Approximate values from a learned model for possibly hypothetical materials

Q: What does ML-r2SCAN+rVV10 give for ZrSe₂Br₂ [C2/m] (calculated at 300 K)?
A: The isotopically pure lattice thermal conductivity is 2.31 W/(m K).

Q: What does ML-r²SCAN give for Sc₉B₃Au₄N₁₆ [C222] (temperature: 300)?
A: The mean lattice thermal conductivity with one isotope of each element at 300 K by the Boltzmann equation in r2SCAN is 6.7 W/(m K).